Task: estimate the ML-r2SCAN result for Pt₃Pd on a-ZrO₂ (remark: a learned potential made the glass).
Answer: unrelaxed interfacial separation energy per unit area 1.42 J m-2

Task: estimate the ML-r2SCAN result for crystalline Ni₃Ta on a-HfO₂, interfacial oxygen 2 nm⁻² (remark: a learned potential made the glass).
Answer: unrelaxed interfacial separation energy per unit area 3.36 J m-2

Q: What does ML-r2SCAN give for crystalline ScWN2 on amorphous ZrO2 with 4.5 O/nm² between them (remark: a learned potential made the glass)?
A: The unrelaxed interfacial separation energy per unit area is 4.96 J m-2.

Task: estimate the ML-r2SCAN result for Sc3Pd on amorphous Al2O3 (remark: a learned potential made the glass).
Answer: unrelaxed interfacial separation energy per unit area 3.97 J m-2

Q: What does ML-r2SCAN give for Hf₃Ta on a-Al₂O₃ (remark: a learned potential made the glass)?
A: The unrelaxed interfacial separation energy per unit area is 3.98 J m-2.

Task: estimate the ML-r2SCAN result for crystalline Mo₃Ru on a-ZrO₂ (remark: a learned potential made the glass).
Answer: unrelaxed interfacial separation energy per unit area 2.86 J m-2

Q: What does ML-r2SCAN give for largely disordered Zr₃Ni on a-Al₂O₃ (remark: a learned potential made the glass)?
A: The unrelaxed interfacial separation energy per unit area is 3.95 J m-2.

Q: What does ML-r2SCAN give for largely disordered Sr₃Ag on a-Al₂O₃ (remark: a learned potential made the glass)?
A: The unrelaxed interfacial separation energy per unit area is 2.79 J m-2.

Q: What does ML-r2SCAN give for Hf₃Zr on a-Al₂O₃ (remark: a learned potential made the glass)?
A: The unrelaxed interfacial separation energy per unit area is 3.83 J m-2.

Q: What does ML-r2SCAN give for InHf on a-SiO₂ (remark: a learned potential made the glass)?
A: The unrelaxed interfacial separation energy per unit area is 0.43 J m-2.

Q: What does ML-r2SCAN give for GaAu on a-Al₂O₃ (remark: a learned potential made the glass)?
A: The unrelaxed interfacial separation energy per unit area is 0.85 J m-2.

Task: estimate the ML-r2SCAN result for W₃Nb on a-SiO₂ (remark: a learned potential made the glass).
Answer: unrelaxed interfacial separation energy per unit area 2.12 J m-2

Q: What does ML-r2SCAN give for Be₃Ti on a-HfO₂ (remark: a learned potential made the glass)?
A: The unrelaxed interfacial separation energy per unit area is 3.49 J m-2.

Q: What does ML-r2SCAN give for crystalline V on amorphous SiO2 (remark: a learned potential made the glass)?
A: The unrelaxed interfacial separation energy per unit area is 2.91 J m-2.

Q: What does ML-r2SCAN give for Ir₃In on a-HfO₂ (remark: a learned potential made the glass)?
A: The unrelaxed interfacial separation energy per unit area is 1.20 J m-2.

Q: What does ML-r2SCAN give for largely disordered MgSr on a-ZrO₂ (remark: a learned potential made the glass)?
A: The unrelaxed interfacial separation energy per unit area is 3.10 J m-2.

Task: estimate the ML-r2SCAN result for crystalline HfTa on a-Al₂O₃ (remark: a learned potential made the glass).
Answer: unrelaxed interfacial separation energy per unit area 3.80 J m-2

Q: What does ML-r2SCAN give for NbMg on a-Al₂O₃ (remark: a learned potential made the glass)?
A: The unrelaxed interfacial separation energy per unit area is 1.66 J m-2.

Task: estimate the ML-r2SCAN result for Y3Cd on amorphous ZrO2 (remark: a learned potential made the glass).
Answer: unrelaxed interfacial separation energy per unit area 4.38 J m-2

Q: What does ML-r2SCAN give for AgHf on a-Al₂O₃ (remark: a learned potential made the glass)?
A: The unrelaxed interfacial separation energy per unit area is 1.52 J m-2.

Q: What does ML-r2SCAN give for MgCu on a-ZrO₂ (remark: a learned potential made the glass)?
A: The unrelaxed interfacial separation energy per unit area is 1.97 J m-2.

Task: estimate the ML-r2SCAN result for crystalline Rh₃TaC₄ on a-HfSiO₄ (remark: a learned potential made the glass).
Answer: unrelaxed interfacial separation energy per unit area 0.98 J m-2

Task: estimate the ML-r2SCAN result for crystalline Al on a-ZrO₂, interfacial oxygen 2 nm⁻² (remark: a learned potential made the glass).
Answer: unrelaxed interfacial separation energy per unit area 2.89 J m-2

Task: estimate the ML-r2SCAN result for Tc₃Rh on a-Al₂O₃ (remark: a learned potential made the glass).
Answer: unrelaxed interfacial separation energy per unit area 1.88 J m-2

Task: estimate the ML-r2SCAN result for largely disordered Al₃Pt on a-HfSiO₄, interfacial oxygen 2 nm⁻² (remark: a learned potential made the glass).
Answer: unrelaxed interfacial separation energy per unit area 1.85 J m-2

Q: What does ML-r2SCAN give for Co₃Ag on a-ZrO₂ (remark: a learned potential made the glass)?
A: The unrelaxed interfacial separation energy per unit area is 0.81 J m-2.

Q: What does ML-r2SCAN give for crystalline AlMo on amorphous ZrO2 with 4.5 O/nm² between them (remark: a learned potential made the glass)?
A: The unrelaxed interfacial separation energy per unit area is 3.09 J m-2.

Task: estimate the ML-r2SCAN result for Sn₃Ti on a-Al₂O₃ (remark: a learned potential made the glass).
Answer: unrelaxed interfacial separation energy per unit area 0.58 J m-2

Q: What does ML-r2SCAN give for crystalline Hf₃ScC₄ on a-HfO₂, interfacial oxygen 7 nm⁻² (remark: a learned potential made the glass)?
A: The unrelaxed interfacial separation energy per unit area is 2.81 J m-2.

Q: What does ML-r2SCAN give for crystalline NiTiN₂ on a-HfO₂ (remark: a learned potential made the glass)?
A: The unrelaxed interfacial separation energy per unit area is 1.78 J m-2.

Task: estimate the ML-r2SCAN result for Mn₃Zr on a-HfO₂, interfacial oxygen 4.5 nm⁻² (remark: a learned potential made the glass).
Answer: unrelaxed interfacial separation energy per unit area 3.48 J m-2

Task: estimate the ML-r2SCAN result for Sb₃Cu on a-SiO₂ (remark: a learned potential made the glass).
Answer: unrelaxed interfacial separation energy per unit area 0.04 J m-2